{"formula": "glassy Al₀.₅₃Si₀.₃₁Ca₀.₁₆O₁.₅₇₅", "xc": "ML-r2SCAN", "remark": "a learned potential made the glass", "estimated gap with tail states [eV]": 4.3}
{"formula": "glassy Si₀.₈₇Ta₀.₁₃OxNy (N/(N+O) = 0.17)", "xc": "ML-HSE06", "remark": "a learned potential made the glass", "estimated gap with tail states [eV]": 3.7}
{"formula": "glassy As₇₂Ga₁₄Sb₁₄", "xc": "ML-HSE06", "remark": "a learned potential made the glass", "estimated gap without tail states [eV]": 1.6}
{"formula": "amorphous Sb51Y49 oxide", "xc": "ML-HSE06", "remark": "a learned potential made the glass", "estimated gap with tail states [eV]": 4.1}
{"formula": "glassy As₂₀Mo₃₈Te₄₂", "xc": "ML-HSE06", "remark": "a learned potential made the glass", "estimated gap without tail states [eV]": 1.8}
{"formula": "glassy Sb₁₈Se₅₂Si₁₀Te₂₀", "xc": "ML-HSE06", "remark": "a learned potential made the glass", "estimated gap without tail states [eV]": 1.8}
{"formula": "glassy Al₀.₃₂Sr₀.₂₈Ta₀.₂₄Si₀.₁₆O₁.₆₈", "xc": "ML-r2SCAN", "remark": "a learned potential made the glass", "estimated gap with tail states [eV]": 4.2}
{"formula": "glassy As₁₁Sb₂₄Se₁₈Te₄₇", "xc": "ML-r²SCAN+D3", "remark": "a learned potential made the glass", "estimated gap without tail states [eV]": 1.0}